Estimates, from a fitted model

Columns: ML-estimated volume per atom [Å³ per atom]; ML-estimated Young's modulus [gigapascals]
Ce5In3 31 57
NaLi2P3S9 22 26
OSn3N4 12.7 240
RbSi3O6NH8Se 12.3 32
ScNiGe0.1Si0.9 14.9 200
ZrGe3 18.0 180
Si0.7Sn0.3Se2 28 26
Er3FeC4 13.4 220
Ba2CdGe3 29 68
Tb2CuW2S2O14 13.0 100
Sn22H34F12MgO12 (P-1) 14.7 25
PrI3Ni2 28 36
Bi2AsS2 25 54
CrGe8H6O4 15.5 38
Na2Be2Zn2Ge3O11 11.8 110
Zn1.69Fe1.024Cu0.256As2O8 12.5 100
CoSn2SCl4 24 33
Ce5Fe4Si10 18.0 170
Ba2Sm2Co4O11 12.1 180
AgHC4Cl2O4 14.6 16
Rb2MnI2Cl2 36 19
Na2NiMgP2O8 (P-3m1) 11.1 120
Rh7Pb3S15 18.3 110
Ba4NaAs3O12 15.7 90